Neural-network predictions for materials that may not exist:

When N2NbRb (space group No. 227) is calculated with ML-r2SCAN + SOC, the valence spin splitting coefficient α is 0.0000 eV Å.